Surrogate-model predictions

{"compound": "alpha-Al2O3", "space_group": "R-3c", "system": "nearest-neighbor pair of Si replacing an Al atom and Li replacing an Al atom", "method": "ML-predicted HSE06", "remark": "shallow levels aren't counted", "ε(+2/+1) referenced to the valence band edge [eV]": 0.41}
{"compound": "c-silicon", "system": "complex formed by a substitutional S impurity and interstitial vanadium", "method": "ML-estimated HSE06 hybrid DFT", "remark": "shallow levels aren't counted", "transition level ε(2+/+) measured from the VBM [eV]": 0.04}
{"compound": "β-Ga2O3", "system": "empty Ga lattice site immediately neighbouring the W_Ga substitutional defect", "method": "ML-predicted HSE06", "remark": "shallow levels aren't counted", "position of the -1/-2 level above the VBM [eV]": 3.61}
{"compound": "3C-SiC", "system": "complex of a B atom occupying a Si site and Mn on the C site", "method": "ML-predicted HSE06", "remark": "shallow levels aren't counted", "+1/0 charge-state transition energy above the VBM [eV]": 1.13}
{"compound": "ferroelectric orthorhombic HfO2", "system": "nearest-neighbour pair of the O_i defect and Na substituting for Hf", "method": "ML-predicted HSE06", "remark": "shallow levels aren't counted", "position of the -3/-5 level above the VBM [eV]": 2.85}
{"compound": "zinc-blende InP", "system": "Ca on In's site next to Ga on P's site", "method": "ML-HSE06", "remark": "shallow levels aren't counted", "transition level above valence band (-1/-2) [eV]": 1.25}